Calculated results with some random noise added

We ran approximate hybrid DFT (HSE06) on hydrogen in an interstitial position neighboring a strontium substitutional on hafnium (H_i–Sr_Hf) in monoclinic hafnium oxide in P2_1/c (remark: the host may rearrange around Sr_Hf–H_i(+1)) and found that its (+1/-1) defect level above the top of the valence band is 1.03 eV.